Values estimated by a neural network for known or invented materials.

We ran ML-r²SCAN on zinc osmium fluoride (ZnOs2F6) [P4, tetragonal] and found that its bulk modulus B is 63 GPa.

When Ba6Sm4Ti6In3N9O15 [P1, triclinic] is calculated with ML-r²SCAN, the bulk modulus B is 127 GPa.

When C12H18Mg3N4O18 [P-1, triclinic] is calculated with ML-r²SCAN+U+rVV10, the bulk modulus B is 34 GPa.

When TbNbAgGa3 [P3m1] is calculated with ML-r²SCAN, the bulk modulus B is 111 GPa.

We ran ML-r²SCAN on sodium zinc fluoride (Na4ZnF6) [R-3c, rhombohedral] and found that its bulk modulus B is 50 GPa.

When NaFe2CoCl5F3 [P-1, triclinic] is calculated with ML-r²SCAN+U, the bulk modulus B is 34 GPa.

We ran ML-r²SCAN on Sr3CaAg [Aem2] and found that its bulk modulus B is 16 GPa.

When Pr3NbO4Cl6 [P63/m] is calculated with ML-r²SCAN, the bulk modulus B is 59 GPa.